Machine-learning estimates, not calculations

ML-DFT-r2SCAN run on diamond-cubic C, V_C-mediated Nb_C diffusion, q=+1 finished: migration barrier = 7.97 eV